Predictions of a model fitted to DFT

Zr3SnC2 (P63/mmc); ML-r2SCAN meta-GGA; plasmonic quality −ε1/ε2 at 633 nm: 0.02
MgGa (Pm-3m); ML-r2SCAN meta-GGA; Debye temperature: 279 K
ordered Mg$_{0.75}$Cd$_{0.25}$S (P$\bar{4}$3m, No. 215); ML-r²SCAN shifted to the HSE06 gap; refractive index at long wavelengths: 2.04
MnZnCdTe$_{3}$ (I4mm, No. 107); ML-r²SCAN+rVV10; density: 5.45 g/cm³
strontium disulfate (P2$_{1}$/c, No. 14); ML-r2SCAN meta-GGA; Young's modulus: 26.7 GPa
Al$_{4}$NbMnTi$_{3}$Sc$_{6}$ (P$\bar{3}$m1, No. 164); ML-r2SCAN meta-GGA; absorption of a small sphere in water (400 to 700 nm): 14.9 μm²/μm³
Ta$_{7}$K$_{3}$O$_{19}$ (P6$_{3}$/m, No. 176); ML-r²SCAN+rVV10; density: 7.42 g/cm³
In$_{2}$Mn$_{6}$O$_{9}$ (P$\bar{3}$1m, No. 162); ML-r²SCAN+U; density: 5.79 g/cm³
KAu (Pm-3m); ML-r2SCAN meta-GGA; formation energy with spin-orbit coupling: -0.29 eV/atom
Y16Cu2Te3P10S3 (P63/mmc); ML-r2SCAN meta-GGA; predicted band gap with spin-orbit coupling: 0.00 eV
ScAlV$_2$CuPt (P$\bar{6}$2c); ML-r2SCAN meta-GGA; absorption of a small sphere in water (400 to 700 nm): 13.6 μm²/μm³
Nb$_{3}$AcBa$_{4}$O$_{12}$ (Im$\bar{3}$m, No. 229); ML-r2SCAN meta-GGA; reflectance (650 nm): 5.5 %
Zn$_{3}$Pt$_{2}$Y$_{2}$ (C2/m, No. 12); ML-r2SCAN meta-GGA; states at the Fermi level: 0.472 per eV per atom
ZnGeB$_{2}$O$_{6}$ (R$\bar{3}$, No. 148); ML-r2SCAN meta-GGA; electron Frohlich coupling: 2.17
TlNaFr$_{2}$Cl$_{6}$ (Fm$\bar{3}$m, No. 225); ML-r²SCAN+rVV10; Young's modulus: 34.2 GPa
Ga$_{2}$ZnNiLa (Imm2, No. 44); ML-r2SCAN meta-GGA; spin polarisation at Fermi level: -3 %
Ca$_{2}$C (P4/mmm, No. 123); ML-r2SCAN meta-GGA; reflectance (450 nm): 37.6 %
Zn$_{4}$Au$_{2}$Mg$_{3}$ (C2/m, No. 12); ML-r2SCAN meta-GGA; resistivity times mean free path along best axis: 10.0 ×10⁻¹⁶ Ω m²
Fd$\bar{3}$m TiW(100) [bcc (100)] deposited on P4$_{1}$32 Nb$_{3}$Al$_{2}$C(100); ML-r²SCAN+rVV10; contact potential: -0.21 eV
YTiTaIr2 (I-4m2); ML-r2SCAN meta-GGA; bulk over shear modulus: 3.23
P6$_{3}$/mmc YSF(10$\bar{1}$0) deposited on F$\bar{4}$3m GaN(100), lattice match 2; ML-r²SCAN+rVV10; shortest distance across: 1.92 Å
MoNiYCsF$_{8}$ (Pnma, No. 62); ML-r²SCAN+U; magnetisation: 0.074 T
MnTe$_{2}$I$_{2}$ (C2/m, No. 12); ML-r²SCAN+rVV10; vibrational free energy (100 K): 6.8 meV/atom
RbAgGeOSe2 (C2/m); ML-r²SCAN+rVV10 shifted to the HSE06 gap; birefringence at 589 nm: 0.30